Task: estimate the ML-r2SCAN+rVV10 with HSE06 band edges result for the SnSe(010) (Cmcm)/CaMg2Sb2(10-11) (P-3m1) interface.
Answer: valence band offset ΔEv (positive if lower in CaMg2Sb2) -0.4 eV

Q: What does ML-r2SCAN+rVV10 with HSE06 band edges give for the BaAu2P4(111) (Fddd)/CuInSe2(101) (I-42d) interface?
A: The valence band offset ΔEv (positive if lower in CuInSe2) is 0.4 eV.

Q: What does ML-r2SCAN+rVV10 with HSE06 band edges give for the MgF2(100) (P42/mnm)/K2SnCl6(100) (Fm-3m) interface?
A: The valence band offset ΔEv (positive if lower in K2SnCl6) is -3.8 eV.

Task: estimate the ML-r2SCAN+rVV10 with HSE06 band edges result for Fm-3m PbS(100) on I41/a ZrGeO4(001).
Answer: valence band offset ΔEv (positive if lower in ZrGeO4) 3.9 eV

Task: estimate the ML-r2SCAN+rVV10 with HSE06 band edges result for the AlInP2(112) (P-4m2) [zincblende (110)]/SiC2N4(100) (Pn-3m) interface.
Answer: valence band offset ΔEv (positive if lower in SiC2N4) 1.5 eV

Q: What does ML-r2SCAN+rVV10 with HSE06 band edges give for the Cu3VS4(110) (P-43m)/CuInS2(103) (I-42d) interface?
A: The valence band offset ΔEv (positive if lower in CuInS2) is -0.1 eV.

Task: estimate the ML-r2SCAN+rVV10 with HSE06 band edges result for the Li2Te(111) (Fm-3m)/GeSe(001) (Pnma) interface.
Answer: valence band offset ΔEv (positive if lower in GeSe) -0.3 eV

Task: estimate the ML-r2SCAN+rVV10 with HSE06 band edges result for the BaSe(100) (Fm-3m)/CaCl2(100) (Pnnm) interface.
Answer: valence band offset ΔEv (positive if lower in CaCl2) 3.2 eV